Estimated by a model fitted to DFT

Compound; Space group; System; Method; Result
rock-salt MgO; -; N_i in the -3 charge state; estimated r2SCAN; migration barrier 2.2 eV
HfO2; Pca21; interstitial Cu atoms with charge 0, polar orthorhombic; ML-r2SCAN; rate-limiting migration barrier 1.24 eV
CdTe; F-43m; interstitial S, q = +2, zinc-blende; estimated r2SCAN; migration energy 0.68 eV
wurtzite AlN; -; interstitially diffusing Pt [+2]; estimated r2SCAN; migration barrier 1.6 eV
silicon; -; interstitial Be atom in charge state 0; ML-estimated HSE06; migration enthalpy 0.62 eV
SiO2; -; +3 state of the F_O-V_O pair, α-quartz; ML-HSE06; migration energy 3.38 eV
InP; F-43m; interstitial Mo in the +4 charge state, zinc-blende; estimated r2SCAN; rate-limiting migration barrier 1.83 eV
LaAlO3; -; -1 state of interstitial As atoms, rhombohedral; estimated r2SCAN; activation energy for migration 0.99 eV
α-Al2O3; -; interstitial Ge atom [-2]; estimated r2SCAN; migration barrier 1.73 eV
Sc2O3; -; Nb on the Sc site paired with a Sc vacancy in the -1 charge state, bixbyite; ML-r2SCAN; migration barrier 3.31 eV
rhombohedral YOF; -; interstitial Br atoms in charge state -1; ML-r2SCAN; migration enthalpy 1.18 eV
ZrO2; P21/c; interstitial Ni in charge state +1, monoclinic; ML-r2SCAN; long-range migration barrier 2.51 eV
SnO; -; Lu on interstitial sites carrying total charge +1, tetragonal; ML-r2SCAN; rate-limiting migration barrier 1.12 eV
4H-SiC; -; Ti_Si bound to a nearest-neighbour Si vacancy carrying total charge -2; ML-predicted r2SCAN; energy barrier for diffusion (excluding formation) 3.74 eV
Si2N2O; -; S_N–V_N pair in charge state 0, orthorhombic; estimated HSE06; migration barrier 4.96 eV
TiN; -; Y substituting Ti and migrating via a Ti vacancy, rock-salt; ML-r2SCAN; rate-limiting migration barrier 3.91 eV
Rh; Fm-3m; N_Rh bound to a nearest-neighbour Rh vacancy, fcc; ML-estimated r2SCAN; migration barrier 1.26 eV
BAs; -; Sr(B) diffusing via V(B) carrying total charge +2, zinc-blende; surrogate HSE06; hopping barrier for long-range diffusion 3.75 eV
TiO2; I41/amd; Pd on interstitial sites with charge +4, anatase; ML-estimated HSE06; migration enthalpy 1.58 eV
ZnS; F-43m; Zr(Zn) diffusing via V(Zn) with charge 0, zinc-blende; ML-predicted r2SCAN; migration barrier 1.59 eV
TiSi2; Fddd; Zn hopping via vacancies, C54, on Si's site, paired with a vacancy of Si; estimated r2SCAN; diffusion barrier 1.07 eV
BN; P63/mmc; migration of interstitial Pt, hexagonal, charge +2; ML-r2SCAN; migration barrier 0.59 eV
CoSi2; -; vacancy-assisted Br on Si sites (with V_Si), fluorite-type; ML-r2SCAN; migration enthalpy 1.65 eV
NiSi2; -; F substituting Ni and migrating via a Ni vacancy, fluorite-type; surrogate r2SCAN; kinetic barrier to long-range diffusion 2.89 eV